an ML model of a dielectric-dependent hybrid+SOC gives the interface of BaZrxTi1−xO3 (x = 0.75) with KTaxNb1−xO3 (x = 0.25) on a (001) K0.5Na0.5Nb0.5Sb0.5O3 substrate (remark: this method failed a lab check) a hole barrier from the first layer into the second of -0.06 eV.